Estimates, from a fitted model

Specification: ML-estimated forbidden gap of Br<sub>3</sub>C, 4.1 eV